Machine-learning estimates for possibly hypothetical materials (not simulated directly)

ML-r2SCAN with HSE06 band edges predicts that the oxygen vacancy (VO) in Sr₃MgZrO₆ [R-3c] (remark: further charges may be stable) has a (+/0) donor level above the valence band of 4.08 eV.
ML-r2SCAN+rVV10 predicts that C₃H₁₀Se₂O₅ [Pna2₁] has a hole eff. mass of 6.1 m_0.
ML-r2SCAN gives Dy₂Nb₃Si₄(0 1 1) surface [P2₁/c] a surface energy per unit area of 2.01 J/m2.
ML-r2SCAN gives Ca₂Ag₂Au₃ [C2/m] a bulk modulus of 71 GPa.
ML-r2SCAN with HSE06 band edges predicts that a PdPb₂/InP (110) stack (remark: this method failed a lab check) has an electron barrier height of 0.43 eV.
ML-r2SCAN+rVV10 predicts that NaTe [Fm-3m] has a bulk modulus of 24.6 GPa.
ML-r2SCAN gives Zr₂Ir₃Al(10-14) surface [R-3m] a surface energy per unit area of 2.23 J/m2.
ML-r2SCAN gives a CrIr gate electrode on a-SiO₂ (remark: a learned potential made the glass; this method failed a lab check) an effective work function (EWF) of 4.48 eV.
ML-HSE06 gives Li2CdSn [F-43m] an estimated E_gap of 0.05 eV.
ML-HSE06 gives substitutional yttrium on the copper site (YCu) in copper niobium sulfide [P-43m] (remark: further charges may be stable) a (+/0) donor level above the valence band of 1.85 eV.
ML-r2SCAN+rVV10, without spin-orbit coupling, over all directions gives Y2Pb2O5S2 [I4/mmm] an effective mass of electrons of 0.31 m_0.
ML-HSE06 gives Li₃PaSe₄ [R-3m] an estimated E_gap of 2.22 eV.
ML-r2SCAN+U gives Sr3LaMn4O12 [Pmm2] an estimated E_gap of 0.00 eV.
an ML model of the study of adsorption in HSE06 (starting from r2SCAN's structures) predicts that Zr₉Zn₉Sn₃Pd(0 1 1) surface [Imm2] has an Ead of O using HSE06 of -2.65 eV.
ML-r2SCAN gives the neutral platinum vacancy (VPt) in Na₂PtSi [P1] (Pt-rich conditions) an energy of formation of 2.48 eV.
ML-PBEsol gives iridium(VI) oxide [P4₂/mnm] a resistivity ρ at 300 K of 25.3 μΩ·cm.